Estimates for ideal, clean interfaces

ML-estimated r²SCAN+rVV10 run on KSmS2(0001) (R-3m) deposited on K2PtCl6(100) (Fm-3m) finished: work per unit area to separate the interface into two free surfaces = 0.6 J/m²
ML-estimated r²SCAN+rVV10 run on Hf5Te4(100) (I4/m) deposited on Bi2GeTe4(0001) (R-3m) (remark: this method failed a lab check: work of separation) finished: work per unit area to separate the interface into two free surfaces = 0.4 J/m²
ML-estimated r²SCAN+rVV10 run on NbTe2(20-1) (C2/m) deposited on ZrMo2(111) (Fd-3m) finished: work per unit area to separate the interface into two free surfaces = 2.2 J/m²
ML-estimated r²SCAN+rVV10 run on ScAlN2(100) (Pmc21) [wurtzite (11-20)] deposited on ZnCl2(110) (Pna21) finished: work per unit area to separate the interface into two free surfaces = 1.3 J/m²
ML-estimated r²SCAN+rVV10 run on Ti(10-11) (P63/mmc) deposited on LaZn5(10-10) (P6/mmm) finished: work per unit area to separate the interface into two free surfaces = 3.4 J/m²
ML-estimated r²SCAN+rVV10 run on interface between Pt(001) and Sc-terminated aluminium diboride-type ScB2(11−21) (remark: this method has passed no lab check, and failed one on pairs that react) finished: reversible work per unit area to separate the interface into two free surfaces = 4.5 J/m²
ML-estimated r²SCAN+rVV10 run on TaN(100) (Fm-3m) deposited on Li(100) (Im-3m) finished: work per unit area to separate the interface into two free surfaces = 1.6 J/m²
ML-estimated r²SCAN+rVV10 run on YSi2(001) (I41/amd) deposited on Mo(110) (Im-3m) finished: work per unit area to separate the interface into two free surfaces = 4 J/m²
ML-estimated r²SCAN+rVV10 run on ScNbO4(010) (P2/c) deposited on Ge(111) (Fd-3m) finished: work per unit area to separate the interface into two free surfaces = 0.8 J/m²
ML-estimated r²SCAN+rVV10 run on Bi4Se3(0001) (R-3m) deposited on PrHg(110) (Pm-3m) finished: work per unit area to separate the interface into two free surfaces = 1.6 J/m²
ML-estimated r²SCAN+rVV10 run on TiSi2(111) (Fddd) deposited on BaCl2(100) (Pnma) (remark: this method failed a lab check: work of separation) finished: work per unit area to separate the interface into two free surfaces = 0.3 J/m²
ML-estimated r²SCAN+rVV10 run on Co2MnSn(100) (Fm-3m) deposited on SrHfO3(010) (Pnma) (remark: this method failed a lab check: work of separation) finished: work per unit area to separate the interface into two free surfaces = 2.4 J/m²
ML-estimated r²SCAN+rVV10 run on ScNiBi(110) (F-43m) deposited on ScCl3(0001) (R-3) finished: work per unit area to separate the interface into two free surfaces = 0.3 J/m²
ML-estimated r²SCAN+rVV10 run on Os(10-11) (P63/mmc) deposited on TaB2(10-11) (P6/mmm) finished: work per unit area to separate the interface into two free surfaces = 4.6 J/m²
ML-estimated r²SCAN+rVV10 run on ZrSi(010) (Cmcm) deposited on Sc3InN(110) (Pm-3m) finished: work per unit area to separate the interface into two free surfaces = 1.9 J/m²
ML-estimated r²SCAN+rVV10 run on Ir(110) (Fm-3m) deposited on Nb5Te4(110) (I4/m) finished: work per unit area to separate the interface into two free surfaces = 2.9 J/m²